These notes report only estimates from a machine-learned model of what the named methods would give, not calculations or measurements. Some random noise has been added.

[ML-hybrid DFT (HSE06)] The binding energy of the complex for neutral pair from neutral constituents (isolated defects minus complex) for Bi on C's site next to interstitial Cu in C (Fd-3m) is 1.10 eV.
What does ML-DFT (r2SCAN) give for the segregation energy (dopant energy at the best interface site minus that inside the semiconductor) of the Pd₅In₃ (relaxed from COD 1539292)/Si (111) interface with sulfur on the Si sublattice (remark: an idealized interface)? -1.6 eV.
The association energy (neutral defects, isolated defects minus complex) that ML-hybrid DFT (HSE06) assigns to a defect pair of a vanadium substitutional on Si and a Ni substitutional on Ge in zinc blende Si<sub>0.5</sub>Ge<sub>0.5</sub> (ordered alloy phase) is 1.96 eV.
ML-hybrid DFT (HSE06) association energy (neutral pair from neutral constituents, energy cost of separating the pair) for the Al–Ta complex (Al_i–Ta_Ge) in zinc-blende Si0.5Ge0.5 (ordered alloy structure): 1.9 eV.
In the ML-hybrid DFT (HSE06) description of a pair made of Cu in an interstitial position and Ru substituting for Si in zinc-blende Si$_{0.5}$Ge$_{0.5}$ (F$\bar{4}$3m, chemically ordered alloy), the binding energy (neutral defects, positive = bound) is about 1.4 eV.
